Estimated by a model fitted to DFT

At the ML-r2SCAN+rVV10 level, Ag(110) (Fm$\bar{3}$m) on a HfPdSn(100) (F$\bar{4}$3m) substrate (remark: this method failed a lab check: work of separation) shows a W$_{sep}$ of 2.08 J m-2.

According to ML-r2SCAN+rVV10, P213 FeSi(110) on F-43m CuCl(110) has a W$_{sep}$ of 1.34 J m-2.

According to ML-r2SCAN+rVV10, Pt$_{2}$Si(101) (I4/mmm) on an YSi(001) (Cmcm) substrate has a W$_{sep}$ of 2.8 J m-2.

According to ML-r2SCAN+rVV10, Cu$_{3}$Au(111)/GaPO$_{4}$(01$\bar{1}$2) (berlinite type) (remark: this method failed a lab check: a work of adhesion's change between two substrates) has a W$_{sep}$ of 0.98 J m-2.

At the ML-r2SCAN+rVV10 level, Fm-3m Ir(111) on P43212 Y2Ge2O7(001) (remark: this method failed a lab check: work of separation) shows a W$_{sep}$ of 1.19 J m-2.

At the ML-r2SCAN+rVV10 level, MgAu(110) (Pm$\bar{3}$m) on a Pd$_{16}$S$_{7}$(110) (I$\bar{4}$3m) substrate shows a W$_{sep}$ of 2.46 J m-2.

According to ML-r2SCAN+rVV10, Te$_{2}$O$_{5}$(10$\bar{1}$) (P2$_{1}$) on a Mg$_{2}$Sn(111) (Fm$\bar{3}$m) substrate has a W$_{sep}$ of 2.43 J m-2.

At the ML-r2SCAN+rVV10 level, Ti$_{2}$AlN(0001) (P6$_{3}$/mmc) on a LiO(11$\bar{2}$0) (P6$_{3}$/mmc) substrate (remark: this method failed a lab check: work of separation) shows a W$_{sep}$ of 7.68 J m-2.

At the ML-r2SCAN+rVV10 level, Cu(001) on BN(110) (zinc blende structure) (remark: this method failed its lab check) shows a W$_{sep}$ of 1.39 J m-2.

At the ML-r2SCAN+rVV10 level, Sn(101) (I4$_{1}$/amd) on a Ti$_{2}$AlC(0001) (P6$_{3}$/mmc) substrate shows a W$_{sep}$ of 3.33 J m-2.

At the ML-r2SCAN+rVV10 level, Ti$_{4}$O$_{5}$(100) (I4/m) on a PbSe(100) (Fm$\bar{3}$m) substrate (remark: this method failed a lab check: work of separation) shows a W$_{sep}$ of 1.43 J m-2.

According to ML-r2SCAN+rVV10, Hf$_{2}$Si(001) (I4/mcm) on a HfPdSn(100) (F$\bar{4}$3m) substrate (remark: this method failed a lab check: work of separation) has a W$_{sep}$ of 3.28 J m-2.

According to ML-r2SCAN+rVV10, ScB$_{12}$(100) (Fm$\bar{3}$m) on an AuSn(0001) (P6$_{3}$/mmc) substrate has a W$_{sep}$ of 2.18 J m-2.

At the ML-r2SCAN+rVV10 level, Fd-3m C(100) on C2/c LaNbO4(22-1) shows a W$_{sep}$ of 1.76 J m-2.

According to ML-r2SCAN+rVV10, Cs$_{2}$P$_{3}$(111) (Fmmm) on a C(111) (Fd$\bar{3}$m) substrate has a W$_{sep}$ of 0.84 J m-2.

According to ML-r2SCAN+rVV10, Pd$_{3}$Te$_{2}$(010) (Cmcm) on a PtP$_{2}$(110) (Pa$\bar{3}$) substrate (remark: this method failed a lab check: work of separation) has a W$_{sep}$ of 2.08 J m-2.

According to ML-r2SCAN+rVV10, Ta(100) (Im$\bar{3}$m) on a NaMgF$_{3}$(101) (Pnma) substrate (remark: this method failed a lab check: work of separation) has a W$_{sep}$ of 0.87 J m-2.

According to ML-r2SCAN+rVV10, NiSi(001) (Pnma) on a TiSe(10$\bar{1}$0) (P6$_{3}$/mmc) substrate has a W$_{sep}$ of 1.47 J m-2.

At the ML-r2SCAN+rVV10 level, TaGe$_{2}$(10$\bar{1}$1) (P6$_{2}$22) on a ZrTe(10$\bar{1}$1) (P$\bar{6}$m2) substrate shows a W$_{sep}$ of 2.52 J m-2.

According to ML-r2SCAN+rVV10, P63/mmc Tm(10-10) on Pnnm Zr2Se(100) has a W$_{sep}$ of 2.23 J m-2.

According to ML-r2SCAN+rVV10, Cmcm ScGe2(010) on I-4 Zr3Te(110) has a W$_{sep}$ of 4.29 J m-2.

At the ML-r2SCAN+rVV10 level, TaN(11$\bar{2}$0) (P$\bar{6}$2m) on a BaMg$_{2}$Bi$_{2}$(10$\bar{1}$1) (P$\bar{3}$m1) substrate (remark: this method failed a lab check: work of separation) shows a W$_{sep}$ of 1.12 J m-2.

At the ML-r2SCAN+rVV10 level, Pb$_{2}$OClF(111) (Cmme) on a NaScO$_{2}$(10$\bar{1}$4) (R$\bar{3}$m) substrate shows a W$_{sep}$ of 0.74 J m-2.

At the ML-r2SCAN+rVV10 level, YMg(111) (Pm$\bar{3}$m) on a PdCoO$_{2}$(0001) (R$\bar{3}$m) substrate shows a W$_{sep}$ of 5.07 J m-2.